Surrogate-model predictions

Within surrogate r²SCAN+rVV10, the Ni (110) (Fm-3m)/Ti9Se2 (010) (Pbam) interface is found to have an interfacial work of separation of 3.58 J m⁻². Within surrogate r²SCAN+rVV10, Ga (010) deposited on YB2 (10−11) (aluminium diboride structure) (remark: this method has passed no lab check, and failed one on pairs that react) is found to have an interfacial work of separation of 2.42 J m⁻². Cmcm Hf3AlN(010) on P-3m1 Co2AlSi2(0001) was studied in surrogate r²SCAN+rVV10, where its interfacial work of separation equals 4.19 J m⁻². Pnnm NiSb2(010) on P63/mmc Ru(10-10) was studied in surrogate r²SCAN+rVV10, where its interfacial work of separation equals 2.79 J m⁻².